Output of a DFT surrogate for known or invented materials (not first-principles results)

We ran ML-HSE06 on nitrogen substituting for oxygen in Sr6CaHf(BO3)6 (R-3) (remark: further charges may be stable) and found that its transition level above valence band (0/-1) is 2.33 eV. When C on N's site in BeSi6ON8 (Imm2) is calculated with ML-r2SCAN with HSE06 band edges (remark: further charges may be stable), the transition level above valence band (0/-1) is 2.22 eV. We ran ML-r2SCAN+rVV10 with HSE06 band edges on sulfur substituting for selenium in SrTeSe2 (Pm) (remark: further charges may be stable) and found that its transition level above valence band (0/-1) is 1.19 eV. We ran ML-r2SCAN+rVV10 with HSE06 band edges on a native arsenic interstitial in Rb3AlAs2 (C2/c) (remark: further charges may be stable) and found that its transition level above valence band (0/-1) is 0.66 eV. We ran ML-r2SCAN+rVV10 with HSE06 band edges on fluorine substituting for tellurium in ordered AgAlTe1.5S0.5 (C2) (remark: further charges may be stable) and found that its transition level above valence band (0/-1) is 1.27 eV. When Sb vacancy in SrMg5Sb4 (P-3m1) is calculated with ML-DD-RSH-CAM (remark: further charges may be stable), the transition level above valence band (0/-1) is 1.09 eV. We ran ML-r2SCAN+rVV10 with HSE06 band edges on Dy on Ta's site in Ta2PdO6 (C2/m) (remark: further charges may be stable; 4f levels left out) and found that its transition level above valence band (0/-1) is 0.44 eV. We ran ML-HSE06 on lithium substituting for zinc in ZnBeTe2 (Pmn2_1) (remark: further charges may be stable) and found that its transition level above valence band (0/-1) is 0.03 eV. When magnesium substituting for yttrium in orthorhombic yttrium cobaltite is calculated with ML-HSE06 (remark: further charges may be stable), the transition level above valence band (0/-1) is 0.69 eV. When Sb on As's site in ZnGeAs2 (I-42d) is calculated with ML-HSE06 (remark: further charges may be stable), the transition level above valence band (0/-1) is 1.33 eV. When Ti vacancy in Bi6Ti3TeO18 (P1) is calculated with ML-HSE06 (remark: further charges may be stable), the transition level above valence band (0/-1) is 1.35 eV. We ran ML-r2SCAN with HSE06 band edges on an oxygen monovacancy in BiVO2(SeO3)2 (P2_1/c) (remark: further charges may be stable) and found that its transition level above valence band (0/-1) is 2.74 eV. We ran ML-HSE06 on chlorine substituting for oxygen in Ge2SiO6 (C2/c) (remark: further charges may be stable) and found that its transition level above valence band (0/-1) is 4.13 eV. We ran ML-r2SCAN with HSE06 band edges on a silver antisite on the zinc site in ZnAg2GeS2O2 (Pc) (remark: further charges may be stable) and found that its transition level above valence band (0/-1) is 0.76 eV. We ran ML-HSE06 on mercury substituting for aluminum in ordered AlSb0.5As0.5 (I-42d) (remark: further charges may be stable) and found that its transition level above valence band (0/-1) is 0.19 eV. We ran ML-HSE06 on C on Sb's site in DyPdSb (F-43m) (remark: further charges may be stable; 4f levels left out) and found that its transition level above valence band (0/-1) is 0.00 eV. When carbon substituting for nitrogen in boron nitride (F-43m) is calculated with ML-HSE06 (remark: further charges may be stable), the transition level above valence band (0/-1) is 0.99 eV. When P on S's site in BaS3 (P-421m) is calculated with ML-HSE06 (remark: further charges may be stable), the transition level above valence band (0/-1) is 1.11 eV. When an arsenic monovacancy in Fe3As3PSe2 (P1) is calculated with ML-r2SCAN with HSE06 band edges (remark: further charges may be stable), the transition level above valence band (0/-1) is 0.81 eV. We ran ML-HSE06 on nickel substituting for copper in copper aluminum disulfide (I-42d) (remark: further charges may be stable) and found that its transition level above valence band (0/-1) is 2.62 eV. We ran ML-DD-RSH-CAM on F on O's site in Sr2ZnPdO5 (Cmc21) (remark: further charges may be stable) and found that its transition level above valence band (0/-1) is 2.25 eV. When magnesium substituting for lanthanum in CaLaAgTe3 (P2_1/m) is calculated with ML-r2SCAN+rVV10 with HSE06 band edges (remark: further charges may be stable), the transition level above valence band (0/-1) is 0.05 eV. When nitrogen substituting for sulfur in MgGa2Se2S2 (R-3m) is calculated with ML-HSE06 (remark: further charges may be stable), the transition level above valence band (0/-1) is 0.69 eV. When iodine substituting for selenium in BiIrSe (P2_13) is calculated with ML-r2SCAN with HSE06 band edges (remark: further charges may be stable), the transition level above valence band (0/-1) is 1.33 eV. We ran ML-HSE06 on Pt on La's site in La3SbO3 (C2/m) (remark: further charges may be stable) and found that its transition level above valence band (0/-1) is 0.00 eV. We ran ML-r2SCAN with HSE06 band edges on titanium substituting for aluminum in Al4SiO8 (C2/m) (remark: further charges may be stable) and found that its transition level above valence band (0/-1) is 5.99 eV. We ran ML-r2SCAN with HSE06 band edges on nitrogen substituting for oxygen in Sr2GaNbO6 (I4/m) (remark: further charges may be stable) and found that its transition level above valence band (0/-1) is 1.60 eV. When Ru on As's site in BeCdSn2As4 (I-4) is calculated with ML-r2SCAN+rVV10 with HSE06 band edges (remark: further charges may be stable), the transition level above valence band (0/-1) is 0.32 eV. When tantalum substituting for silicon in Mg2Al4Si5O18 (Cccm) is calculated with ML-r2SCAN with HSE06 band edges (remark: further charges may be stable), the transition level above valence band (0/-1) is 6.23 eV. We ran ML-HSE06 on cobalt substituting for mercury in ordered Hg0.25Cd0.75Te (I-42m) (remark: further charges may be stable) and found that its transition level above valence band (0/-1) is 1.26 eV. We ran ML-r2SCAN with HSE06 band edges on beryllium substituting for boron in SrB2S4 (P2_1/c) (remark: further charges may be stable) and found that its transition level above valence band (0/-1) is 0.61 eV. We ran ML-HSE06 on aluminum substituting for germanium in ordered Ge0.5Si0.5O2 (P3_121) (remark: further charges may be stable) and found that its transition level above valence band (0/-1) is 1.43 eV.